Machine-learning estimates, not calculations

[ML-estimated HSE06] orthorhombic Si2N2O, P_N-Sc_Si complex: binding energy with pair and constituents neutral = 1.37 eV
[ML-estimated HSE06] zinc-blende InP, Si on the In site beside an Al_In substitution: binding energy associated with Al_In(0) + Si_In(+1) → Al_In–Si_In(+1) = -0.06 eV
[surrogate HSE06] baddeleyite-type HfO2, In on the Hf sublattice next to the Br-on-O substitution: binding energy of the pair in charge state +2 = 1.32 eV
[estimated HSE06] HfSiO4 in I41/amd, vacant O site directly beside a single As atom replacing Hf: binding energy (positive if they attract) (As_Hf(-3) + v_O(0) → As_Hf–v_O(-3)) = 1.84 eV
[surrogate r2SCAN] diamond, Sb_C-V_C pair [-2]: long-range migration barrier = 9.46 eV
[ML-predicted HSE06] bixbyite In2O3, Ge occupying one In site adjacent to Cu occupying one In site: reaction energy gain for Cu_In(-2) + Ge_In(+1) → Cu_In–Ge_In(-1) = 0.82 eV
[ML-predicted HSE06] anatase TiO2 in I41/amd, single Mg atom replacing Ti adjacent to an extra Mn atom between lattice sites: binding energy (positive if they attract) (Mg_Ti(-2) + Mn_i(0) → Mg_Ti–Mn_i(-2)) = 0.25 eV
[surrogate HSE06] 4H-SiC in P63mc, Cu interstitial paired with substitutional Si on the C site at nearest-neighbour distance: defect-pair binding energy for Si_C(+1) + Cu_i(+1) → Si_C–Cu_i(+2) = 0.2 eV